Machine-learning estimates, not calculations

With ML-HSE, we obtain for Mg on Si's site next to interstitial Na in α-quartz SiO2 (P3221) a pairing energy (Fermi energy at the conduction band edge, isolated defects minus complex) of 0.59 eV.